Machine-learning estimates, not calculations

| compound | case | method | remark | result |
|---|---|---|---|---|
| monoclinic HfO2 | Si on O's site next to interstitial N | ML-HSE06 | shallow levels aren't counted | transition level above valence band (+3/+1) 2.78 eV |
| 4H-SiC | antimony on the carbon site next to silicon in place of one carbon atom | ML-estimated HSE06 | shallow levels aren't counted | +2/+1 ionization level above the VBM 0.38 eV |